Estimates, from a fitted model

Columns: ML-estimated bandgap [eV]; ML-estimated volume modulus [GPa]; ML-estimated average atomic volume [Å³ per atom]; ML-estimated static relative permittivity; ML-estimated Debye temperature [K]
In3GeSbTe7: 0.75, 27.6, 32.8, 41.3, 162
AgIn0.98Sn0.02O2: 2.76, 132, 14.58, 9.3, 292
Ta2Rb3AsSe11: 1.53, 18.2, 29.1, 10.6, 151
SrLu2Te4: 1.54, 42.8, 32.9, 14.6, 179
Rb2SeBr4I2: 1.70, 14.6, 35.8, 9.4, 125
In2GeTe: 0.37, 46.2, 31.5, 17.6, 196
Ba5CdGa6O15: 4.04, 88, 15.81, 12.8, 326
Cd0.19Hg0.81Se: 0.52, 53, 28.3, 20.6, 154